{"compound": "ZnFe2O4", "space_group": "Fd-3m", "method": "ML-r2SCAN meta-GGA", "average linear thermal expansion coefficient at 300 K [10⁻⁶/K]": 7.1}
{"compound": "K5Na3Mo4O16", "space_group": "P1", "method": "ML-r2SCAN meta-GGA", "average linear thermal expansion coefficient at 300 K [10⁻⁶/K]": 24.6}
{"compound": "Nb14ZnCo2Ge7C8", "space_group": "P31m", "method": "ML-r2SCAN meta-GGA", "average linear thermal expansion coefficient at 300 K [10⁻⁶/K]": 7.0}
{"compound": "AlCo4Ir", "space_group": "P4/mmm", "method": "ML-r2SCAN, quasi-harmonic to first order", "r²SCAN orientation-averaged coefficient of linear thermal expansion at 300 K [10⁻⁶/K]": 8.6}